Neural-network predictions for materials that may not exist (not simulated directly):

## amorphous As52Al40Y8 oxide
an ML model of a learned potential results
density: 3.5 g cm⁻³

## a-MgO–SrO (67 mol% MgO, 33 mol% SrO)
an ML model of a learned potential results
density: 3.6 g cm⁻³

## amorphous Al56Ta24Y20 oxide
an ML model of a learned potential results
density: 5.0 g cm⁻³

## a-Si$_{0.69}$La$_{0.31}$O$_{1.53}$N$_{0.21}$
an ML model of a learned potential results
density: 3.8 g cm⁻³

## a-Si$_{0.65}$Ta$_{0.25}$Y$_{0.1}$O$_{1.26}$N$_{0.54}$
an ML model of a learned potential results
density: 4.3 g cm⁻³

## a-Ge$_{20}$Sb$_{16}$Te$_{13}$Se$_{51}$ (at.%)
an ML model of a learned potential results
density: 4.7 g cm⁻³

## amorphous Mg45Ta42Al13 oxide
an ML model of a learned potential results
density: 5.6 g cm⁻³

## a-Sc$_{0.56}$Ga$_{0.39}$Y$_{0.05}$O$_{0.75}$N$_{0.5}$
an ML model of a learned potential results
density: 4.2 g cm⁻³